Every entry in this file is a machine-learned estimate of what the listed functional would return, not a calculated or measured result. Some random noise has been added.

At the ML-HSE06 level, the binding energy (drop in energy from two distant neutral defects to one neutral pair) for the Fe-on-Ge substitution paired with the H interstitial at nearest-neighbour distance in SiGe (F-43m) is about 2.2 eV.
With the ML-HSE06 functional, the overall binding energy for a vacancy whose nearest neighbours include two S and two As in Si (remark: all defects neutral) works out to 9.3 eV.
For a vacant site bordered by one Ge and one B in substitutional positions in Si (remark: all defects neutral), ML-HSE06 gives the total binding energy as about 1.0 eV.
In the ML-HSE06 description of Cu at an interstitial site attached to a single GeV defect in silicon, the sequential binding energy (energy with which the preformed neutral cluster holds one further neutral interstitial) is 4.0 eV.
Note that the ML-HSE06 pairing energy (isolated neutral defects minus neutral pair, positive if bound) for a defect pair in Si (Fd-3m) with a single Ni interstitial next to a substitutional P atom is 0.5 eV.
The ML-HSE06 result for the defect-pair binding energy (all species neutral, positive for attraction) of Zn on the Si sublattice in the first coordination shell of the N-on-Si substitution in SiGe (F-43m) is 1.5 eV.
For the overall cluster binding energy (all species neutral, positive when more stable than the fully separated parts) for a vacancy whose nearest neighbours include three N and one Ga in silicon, the ML-HSE06 value is 8.82 eV.
Next is the Au interstitial attached to the vacancy-centred P3V cluster in germanium (remark: all defects neutral), where ML-HSE06 puts the binding energy of the added interstitial at about 4.43 eV.
